Task: estimate the ML-r2SCAN result for Hf$_9$Nb$_7$V$_2$Fe$_{24}$ (#162).
Answer: smallest principal Drude plasma energy ħω_p 2.15 eV

Q: What does ML-r2SCAN give for ScHfO$_3$ (#11)?
A: The smallest principal Drude plasma energy ħω_p is 0.71 eV.

Task: estimate the ML-r2SCAN result for Cs$_2$RbAg$_2$Cl$_7$ (#139).
Answer: smallest principal Drude plasma energy ħω_p 0.14 eV

Q: What does ML-r2SCAN give for La$_2$Au$_4$Zn$_5$ (#69)?
A: The smallest principal Drude plasma energy ħω_p is 3.06 eV.

Task: estimate the ML-r2SCAN result for YCuIrB2 (C2/m).
Answer: smallest principal Drude plasma energy ħω_p 2.67 eV

Task: estimate the ML-r2SCAN result for BaGa$_{15}$Sn$_5$IrRh$_{19}$ (#119).
Answer: smallest principal Drude plasma energy ħω_p 2.04 eV

Q: What does ML-r2SCAN give for Mg3YRh4 (R-3m)?
A: The smallest principal Drude plasma energy ħω_p is 5.41 eV.

Task: estimate the ML-r2SCAN result for ZrAu$_6$In (#12).
Answer: smallest principal Drude plasma energy ħω_p 3.24 eV